Rough figures, taken from calculations and perturbed at random

formula  system  theory  remark  result
monoclinic HfO2  complex of Ca replacing a Hf atom and Lu in place of one Hf atom  approximate HSE06  -  pair binding energy (Ca_Hf(-2) + Lu_Hf(-1) → Ca_Hf–Lu_Hf(-3)) -0.35 eV
wurtzite GaN  extra Ga atom between lattice sites and Sc at a site normally held by Ga on neighbouring sites  approximate HSE06  the host may rearrange around Sc_Ga–Ga_i(-1)  binding energy (positive if they attract) (Fermi level at the conduction band's bottom) 1.02 eV